Estimates for ideal, clean interfaces

film of titanium aluminide (101) on zirconium carbide (001) by ML-predicted r²SCAN+rVV10 (remark: this method has passed no lab check, and failed one on pairs that react) => separation work 2.51 J m⁻²
I4/mmm Th2N2Te(101) on P4mm BaTiO3(100) by ML-predicted r²SCAN+rVV10 => ideal work of separation (W_sep) 2 J m⁻²
I-42d CuInS2(101) on R-3m B6P(01-12) by ML-predicted r²SCAN+rVV10 => ideal work of separation (W_sep) 2.17 J m⁻²
Ru(0001) on Ti2N(101) (anti-rutile structure) by ML-predicted r²SCAN+rVV10 (remark: this method has passed no lab check, and failed one on pairs that react) => separation work 4.13 J m⁻²
tetragonal V3B2(201)/cubic scandium trialuminide (110) interface by ML-predicted r²SCAN+rVV10 => ideal work of separation (W_sep) 3.57 J m⁻²
Be(0001) on N-ended Ta2N(0001) (ε-Fe2N structure) by ML-predicted r²SCAN+rVV10 (remark: this method has passed no lab check, and failed one on pairs that react) => separation work 2.76 J m⁻²
Fd-3m PrPt2(111) on P6222 NbGe2(0001) by ML-predicted r²SCAN+rVV10 => ideal work of separation (W_sep) 3.09 J m⁻²
orthorhombic nickel germanide (011)/tetragonal bismuth oxychloride (001) interface by ML-predicted r²SCAN+rVV10 (remark: this method failed a lab check: work of separation) => ideal work of separation (W_sep) 0.3 J m⁻²
I-42d AgAlTe2(101) on P42/mnm SnO2(110) by ML-predicted r²SCAN+rVV10 => ideal work of separation (W_sep) 1.32 J m⁻²
cubic magnesium silicide (110)/monoclinic lanthanum tantalate (100) interface by ML-predicted r²SCAN+rVV10 => ideal work of separation (W_sep) 1 J m⁻²
hexagonal molybdenum phosphide (10-11)/hexagonal zinc oxide (10-10) interface by ML-predicted r²SCAN+rVV10 (remark: this method failed a lab check: work of separation) => ideal work of separation (W_sep) 1.79 J m⁻²
tetragonal PdHg(110)/hexagonal molybdenum disulfide (0001) interface by ML-predicted r²SCAN+rVV10 (remark: this method failed a lab check: work of separation) => ideal work of separation (W_sep) 0.55 J m⁻²
hexagonal magnesium(0001)/orthorhombic chrome carbide (001) interface by ML-predicted r²SCAN+rVV10 => ideal work of separation (W_sep) 2.5 J m⁻²
FeB-type zirconium monogermanide (001)/orthorhombic Ir3Si4(100) interface by ML-predicted r²SCAN+rVV10 => ideal work of separation (W_sep) 2.54 J m⁻²
orthorhombic titanium digermanide (111)/cubic TmAu(110) interface by ML-predicted r²SCAN+rVV10 => ideal work of separation (W_sep) 2.26 J m⁻²
hexagonal chromium aluminum carbide (0001)/tetragonal NaMgAs(001) interface by ML-predicted r²SCAN+rVV10 (remark: this method failed a lab check: work of separation) => ideal work of separation (W_sep) 0.67 J m⁻²
3C-Ag(110)/tetragonal copper gallium diselenide (101) interface by ML-predicted r²SCAN+rVV10 (remark: this method failed a lab check: work of separation) => ideal work of separation (W_sep) 1.07 J m⁻²
trigonal Co2AlSi2(01-11)/trigonal Ni2In3(0001) interface by ML-predicted r²SCAN+rVV10 => ideal work of separation (W_sep) 1.87 J m⁻²
film of bismuth(0001) on lanthanum indate (001) by ML-predicted r²SCAN+rVV10 (remark: this method failed a lab check: a work of adhesion's change between two substrates) => separation work 0.48 J m⁻²
Fm-3m Co2MnSn(111) on P21/m MoTe2(001) by ML-predicted r²SCAN+rVV10 => ideal work of separation (W_sep) 1.63 J m⁻²
tetragonal zirconium monosulfide (001)/cubic cobalt(II,III) oxide (100) interface by ML-predicted r²SCAN+rVV10 (remark: this method failed a lab check: work of separation) => ideal work of separation (W_sep) 2.64 J m⁻²
Ni(111) on KCl(001) (rock salt structure) by ML-predicted r²SCAN+rVV10 (remark: this method failed a lab check: a work of adhesion's change between two substrates) => separation work 0.45 J m⁻²
orthorhombic BaPd(010)/cubic V3Sb(100) interface by ML-predicted r²SCAN+rVV10 => ideal work of separation (W_sep) 1.49 J m⁻²
orthorhombic nickel monosilicide (011)/tetragonal tantalum phosphide (001) interface by ML-predicted r²SCAN+rVV10 => ideal work of separation (W_sep) 4.35 J m⁻²